These calculated values have been blurred a little, so none is exact

| crystal | symmetry | system | functional | remark | result |
|---|---|---|---|---|---|
| wurtzite AlN | - | Ge_Al-V_N pair | approximate HSE06 | - | reaction energy gain for Ge_Al(+1) + v_N(+2) → Ge_Al–v_N(+3) -0.7 eV |
| zinc-blende GaAs | - | O on As's site next to a vacancy of As | approximate HSE06 | the host may rearrange around O_As–v_As(0); O_As–v_As can rearrange into a lower defect; v_As can rearrange into a lower defect | neutral complex dissociation energy 1.13 eV |
| ferroelectric orthorhombic HfO2 | - | first-neighbour pair formed by Mg occupying one Hf site and the La-on-Hf substitution | approximate HSE06 | - | complex binding energy, La_Hf(-1) + Mg_Hf(-2) → La_Hf–Mg_Hf(-3) -0.14 eV |
| rhombohedral perovskite LaAlO3 | - | one Si atom in place of a host Al atom with substitutional N on the O site as its nearest neighbour | approximate HSE06 | - | binding energy (positive if they attract) (N_O(0) + Si_Al(+1) → N_O–Si_Al(+1)) -0.01 eV |
| bulk 2H-MoS2 | - | F on the S sublattice next to Nb at a site normally held by Mo | approximate HSE06 | - | binding energy (positive if they attract) (F_S(+1) + Nb_Mo(-1) → F_S–Nb_Mo(0)) 0.4 eV |
| bromellite (BeO) | - | B_Be substitutional defect immediately neighbouring a single B atom replacing Be | approximate HSE06 | B_Be–B_Be(-6) has rearranged away from the named sites; some electrons of B_Be–B_Be(-6) may be the host's own; B_Be–B_Be(-6) may not be converged | binding energy (positive if they attract) (B_Be(-3) + B_Be(-3) → B_Be–B_Be(-6)) 1.51 eV |
| Hf0.5Zr0.5O2 in hafnia's polar orthorhombic form, with Hf and Zr in alternate (001) planes | - | missing oxygen atom beside a carbon atom occupying an oxygen site | approximate HSE06 | - | energy released by the reaction C_O(-2) + v_O(0) → C_O–v_O(-2) 0.12 eV |
| α-Al2O3 | - | single Ga atom replacing Al with an interstitial H atom as its nearest neighbour | approximate HSE06 | - | defect-pair binding energy for Ga_Al(0) + H_i(+1) → Ga_Al–H_i(+1) -0.17 eV |
| hafnon, HfSiO4 | - | Al on Si's site next to Ti on Hf's site | approximate HSE06 | - | binding energy (positive if they attract) (Al_Si(0) + Ti_Hf(0) → Al_Si–Ti_Hf(0)) 0.72 eV |
| MgO | Fm-3m | vacancy on the O site beside a vacant Mg site | approximate HSE06 | - | binding energy evaluated at the valence band's top 0.91 eV |
| wurtzite GaN | - | Mg-on-Ga substitution as a nearest neighbour of a vacant N site | approximate HSE06 | - | neutral binding energy 4.24 eV |
| wurtzite ZnO | - | S on the O sublattice adjacent to a single Si atom replacing Zn | approximate HSE06 | - | equilibrium binding energy at mid-gap -0.44 eV |
| bixbyite Y2O3 | - | empty Y lattice site and the Ge_Y substitutional defect on neighbouring sites | approximate HSE06 | Ge_Y–v_Y(+2) can rearrange into a lower defect; the host may rearrange around Ge_Y–v_Y(+2); a lower state of Ge_Y–v_Y(+2) may be missing; the host may rearrange around v_Y(+1) | binding energy of the pair in charge state +2 1.4 eV |
| diamond cubic Si | - | F_i-H_i complex | approximate HSE06 | - | pair binding energy at total charge 0 1.66 eV |
| ZrSiO4 | I41/amd | Y substituting for Zr paired with Y in place of one Zr atom | approximate HSE06 | - | neutral complex dissociation energy 0.74 eV |
| 4H-SiC | - | nearest-neighbor pair of a F_C substitution and substitutional As on the Si sublattice | approximate HSE06 | - | pair binding energy for a Fermi level at mid-gap 0.89 eV |